Estimated by a model fitted to DFT

* diamond cubic Si [Fd-3m], Pt occupying one Si site immediately neighbouring Cu at an interstitial site: surrogate HSE06 charge-conserving binding energy for Pt_Si(-1) + Cu_i(0) → Pt_Si–Cu_i(-1) 1.05 eV
* hexagonal La2O3, Li_La substitutional defect with one K atom in place of a host La atom as its nearest neighbour: ML-HSE06 energy lowering upon pairing, K_La(-2) + Li_La(-2) → K_La–Li_La(-4) -0.2 eV
* BN [F-43m], nearest-neighbor pair of substitutional Be on the B sublattice and an As_N substitution: surrogate HSE06 binding energy, neutral complex from neutral partners 1.72 eV
* 4H-SiC [P63mc], single Cl atom replacing C paired with substitutional Pt on the Si site at nearest-neighbour distance: ML-HSE06 neutral-state association energy 4.51 eV
* wurtzite ZnO [P63mc], Ge on Zn's site next to interstitial C: estimated HSE06 energy gain upon Ge_Zn(+2) + C_i(+1) → Ge_Zn–C_i(+3) -1.01 eV
* alpha-Al2O3 [R-3c], nearest-neighbor pair of a K interstitial and a La atom occupying an Al site: ML-predicted HSE06 binding energy (positive if they attract) (La_Al(0) + K_i(+1) → La_Al–K_i(+1)) 0.25 eV
* wurtzite GaN [P63mc], Mo on Ga's site next to interstitial Na: ML-predicted HSE06 complex binding energy, Mo_Ga(+1) + Na_i(+1) → Mo_Ga–Na_i(+2) -0.27 eV
* germanium, Te_Ge-O_i pair: estimated HSE06 charge-conserving binding energy for Te_Ge(+2) + O_i(0) → Te_Ge–O_i(+2) 0.11 eV